ML estimates for known or invented materials (not calculations)

formula & space group & system & functional & remark & result \\
\hline
Al$_{3}$Co/a-ZrO$_{2}$ interface & - & - & ML-DFT (r2SCAN) & a learned potential made the glass & work of separation W$_{sep}$ without relaxation 1.88 J/m² \\
KAl(SeO$_{4}$)$_{2}$ & C2/m & - & ML-DFT (r2SCAN) & - & modulus of rigidity 30.2 GPa \\
BL ScAuAs$_{2}$S$_{6}$ & - & - & ML-r2SCAN+rVV10 & this method failed a lab check & W$_{sep}$ 0.263 J/m² \\
glassy C$_{55}$Si$_{33}$N$_{12}$ (mass density 2.473 g cm⁻³) & - & - & ML-r2SCAN+rVV10 & a learned potential made the glass & formation energy 0.22 eV per atom \\
Na$_{2}$IrH$_{7}$ & C2/c & - & ML-r2SCAN+rVV10 & - & m$_{e}$* 0.81 m_0 \\
UVO3(PO4)(SeO4) & P-1 & - & ML-r2SCAN+D4 & - & bulk modulus B 28.5 GPa \\
TiSO4 & P21 & - & ML-r2SCANh & without LO-TO splitting & maximum zone-center phonon frequency (no LO-TO splitting) 1113 1/cm \\
monolayer WSSe (Se side down)/TaN(100) interface & - & - & ML-r2SCAN+rVV10 with HSE06 band edges & this method failed a lab check & n-SBH 0.43 eV \\
Na$_{2}$AlBS$_{4}$ & I$\bar{4}$ & S vacancy & ML-hybrid DFT (HSE06) & further charges may be stable & (0/1-) level relative to the valence band maximum 3.70 eV \\
NiPtIrO6 & P-31c & at 300 K & ML-r2SCAN+U & - & κ$_{L}$ (isotopically pure) 14.0 W m⁻¹ K⁻¹ \\
(H$_{3}$O)$_{2}$MgZr$_{2}$(SO$_{4}$)$_{6}$·2H$_{2}$O & P1 & Mg_Zr–Zr_Mg double antisite, charge: 0 & ML-r2SCAN+rVV10 & - & antisite pair formation energy (nearby sites) 0.79 eV \\
monolayer WS$_{2}$/TiSe$_{2}$ interface & - & - & ML-r2SCAN+rVV10 with HSE06 band edges & this method failed a lab check & n-SBH 1.60 eV \\